Surrogate-model predictions

Cu3Au(111) [Pm-3m] deposited on Li2Te(111) [Fm-3m]
functional: ML-predicted r2SCAN+rVV10
remark: this method failed a lab check: work of separation
work of separation (WoS): 0.77 J/m²

Ni3Si(100) [Pm-3m] deposited on TiGe2(010) [Fddd]
functional: ML-predicted r2SCAN+rVV10
work of separation (WoS): 3.9 J/m²